Q: What does ML-r2SCAN give for ZnRh$_3$Ga$_2$ [P4/mbm, no. 127]?
A: The elastic tensor component C$_{11}$ is 332 GPa.

Q: What does ML-r2SCAN give for La3Cu9In2 [Immm]?
A: The elastic tensor component C$_{11}$ is 121 GPa.